Estimated by a model fitted to DFT

We ran ML-estimated HSE06 on a vacancy of Ga next to interstitial Mn in β-Ga2O3 and found that its binding energy (positive if they attract) (v_Ga(-2) + Mn_i(+2) → v_Ga–Mn_i(0)) is 4.59 eV.
When a complex of La in place of one Hf atom and a Ni interstitial in monoclinic HfO2 (P21/c) is calculated with ML-predicted HSE06, the charge-conserving binding energy for La_Hf(-1) + Ni_i(+2) → La_Hf–Ni_i(+1) is 0.77 eV.
When Mg on Ga's site next to interstitial N in In0.5Ga0.5As, with In and Ga in alternate (001) planes (the real alloy is mostly random) is calculated with estimated HSE06, the neutral binding energy is 1.02 eV.
When a nearest-neighbor pair of a Co_i interstitial and an O_P substitution in zinc-blende InP (F-43m) is calculated with surrogate HSE06, the pair binding energy at total charge +1 is 0.32 eV.
When a complex of an antimony-for-silicon substitution and a vanadium-for-carbon substitution in 4H-SiC (P6$_{3}$mc) is calculated with ML-DFT-HSE06, the binding energy (positive if they attract) (Sb_Si(+1) + vanadium_C(-1) → Sb_Si–vanadium_C(0)) is 1.13 eV.
We ran surrogate HSE06 on La on Al's site next to S on O's site in θ-Al2O3 and found that its complex binding energy, La_Al(0) + S_O(+2) → La_Al–S_O(+2) is 1.16 eV.
We ran ML-predicted HSE06 on Fe occupying one La site adjacent to Si substituting for La in hexagonal La2O3 and found that its binding energy (attraction positive) for Fe_La(-3) + Si_La(-1) → Fe_La–Si_La(-4) is 0.35 eV.
We ran ML-estimated HSE06 on a complex of an interstitial Mn atom and Fe occupying one Ga site at nearest-neighbour separation in wurtzite GaN and found that its energy gain upon Fe_Ga(0) + Mn_i(+2) → Fe_Ga–Mn_i(+2) is 0.7 eV.
We ran ML-estimated HSE06 on I on Se's site next to Sn on W's site in bulk 2H-WSe2 and found that its charge-neutral pair binding energy is 1.6 eV.
We ran estimated HSE06 on a nearest-neighbor pair of a manganese atom at an interstitial site and an arsenic atom occupying a nitrogen site in wurtzite AlN (P63mc) and found that its charge-neutral pair binding energy is 0.34 eV.
We ran surrogate HSE06 on a complex of As at an In site and a Cl_O substitution in bixbyite In2O3 and found that its Fermi-level-dependent binding energy at the conduction band's bottom is 0.52 eV.
We ran ML-estimated HSE06 on B on the Al site paired with Re replacing a La atom in rhombohedral LaAlO3 and found that its charge-conserving binding energy for B_Al(0) + Re_La(0) → B_Al–Re_La(0) is 0.28 eV.
We ran estimated HSE06 on arsenic replacing a silicon atom next to selenium on the oxygen site in low quartz (SiO2) and found that its binding energy (positive if they attract) (Fermi level at the conduction band's bottom) is 1.16 eV.
When cadmium replacing a zirconium atom paired with a cobalt atom at an interstitial site in monoclinic ZrO2 (P21/c) is calculated with ML-estimated HSE06, the binding energy of the +3 complex is 0.74 eV.
We ran surrogate HSE06 on O at an interstitial site directly beside a single Na interstitial in c-Si and found that its binding energy in the neutral charge state is 0.35 eV.
We ran estimated HSE06 on Ag on the Y sublattice with an extra N atom between lattice sites as its nearest neighbour in cubic Y2O3 and found that its binding energy when E_F lies at mid-gap is 0.95 eV.
We ran ML-HSE06 on a single Se atom replacing O and a single Ta atom replacing Zn on neighbouring sites in InGaZnO4 (P2/m) (an ordered alloy) and found that its binding energy for all-neutral constituents is 0.13 eV.
When zirconium replacing a cerium atom beside a hafnium atom occupying a cerium site in ceria (CeO2) (Fm-3m) is calculated with ML-predicted HSE06, the energy lowering upon pairing, Hf_Ce(+1) + Zr_Ce(+1) → Hf_Ce–Zr_Ce(+2) is 0.3 eV.
We ran ML-HSE06 on Al at a Ge site next to Ti replacing a Ge atom in α-quartz GeO2 (P3121) and found that its Fermi-level-dependent binding energy at the host's own trapped hole's level is 0.13 eV.
When the Li interstitial and a single In atom replacing Zr on neighbouring sites in Hf0.5Zr0.5O2 in hafnia's polar orthorhombic form, with Hf and Zr in alternate (001) planes is calculated with estimated HSE06, the binding energy (positive if they attract) (Fermi level at the host's own trapped hole's level) is 0.06 eV.
When Si on Ti's site next to Ti on O's site in tetragonal SrTiO3 is calculated with ML-predicted HSE06, the energy released by the reaction Si_Ti(0) + Ti_O(+4) → Si_Ti–Ti_O(+4) is 0.84 eV.
We ran estimated HSE06 on F at a site normally held by O and In on the Sc sublattice on neighbouring sites in cubic Sc2O3 and found that its E_B (neutral) is 0.44 eV.
We ran ML-HSE06 on Fe on B's site next to Se on N's site in h-BN (P63/mmc) and found that its binding energy, neutral complex from neutral partners is 3.72 eV.
We ran estimated HSE06 on a nearest-neighbor pair of La substituting for Zn and B at a Zn site in zinc-blende ZnS and found that its binding energy, neutral complex from neutral partners is 1.23 eV.
We ran estimated HSE06 on Ag at a site normally held by Si immediately neighbouring the N_Si substitutional defect in beta-Si3N4 (P63/m) and found that its pair binding energy for a Fermi level at the valence band's top is 1.52 eV.
We ran ML-HSE06 on interstitial Cu adjacent to the N_O substitutional defect in tetragonal SnO and found that its complex binding energy with E_F at the conduction band's bottom is 0.55 eV.
When Ca substituting for Mo in the first coordination shell of Al at a site normally held by Mo in molybdenite (MoS2) (P63/mmc) is calculated with estimated HSE06, the Fermi-level-dependent binding energy at the valence band's top is 1.12 eV.
We ran ML-HSE06 on a complex of an In_Ge substitution and Pt replacing a Ge atom in zinc-blende SiGe (an ordered alloy) and found that its binding energy (positive if they attract) (between neutral defects) is 0.55 eV.
We ran ML-predicted HSE06 on a C atom occupying an As site next to Cl in place of one As atom in zinc-blende GaAs and found that its pair binding energy (C_As(-1) + Cl_As(+1) → C_As–Cl_As(0)) is 0.4 eV.